Machine-learning estimates for materials that may not exist (not first-principles results).

formula; functional; remark; predicted Tauc bandgap E_g [eV]
amorphous Al55Ir45 oxide; ML-r2SCAN with HSE06's shift; "a learned potential made the glass; this method failed a lab check"; 4.0
a-As28Ge41Zn31; ML-r2SCAN with HSE06's shift; "a learned potential made the glass; this method failed a lab check"; 0.7
a-Hf0.75Ti0.25O0.938N0.708; ML-r2SCAN with HSE06's shift; "a learned potential made the glass; this method failed a lab check"; 3.1
amorphous 84.4TiO2-12.1La2O3-3.5Ta2O5 (mol%); ML-r2SCAN with HSE06's shift; "a learned potential made the glass; this method failed a lab check"; 4.2
amorphous Al38Si33Hf29 oxide; ML-r2SCAN with HSE06's shift; "a learned potential made the glass; this method failed a lab check"; 6.0
a-Si0.57Al0.43O1.654N0.087; ML-r2SCAN with HSE06's shift; "a learned potential made the glass; this method failed a lab check"; 6.2
amorphous 36.1B2O3-53.1PbO-10.9HfO2 (mol%); ML-r2SCAN with HSE06's shift; "a learned potential made the glass; this method failed a lab check"; 4.0
amorphous 71TiO2-29BaO (mol%); ML-r2SCAN with HSE06's shift; "a learned potential made the glass; this method failed a lab check"; 4.4